Formula & Symmetry & Theory & Remark & Result \\
\hline
CuAu(101) on La-ended La2SiO5(010) (X1 oxyorthosilicate structure) & - & ML-r2SCAN+rVV10 & this method failed a lab check & work of separation 0.8 J/m2 \\
(110) SrBe2B surface & Cmmm & ML-DFT-r2SCAN & - & WF 2.5 eV \\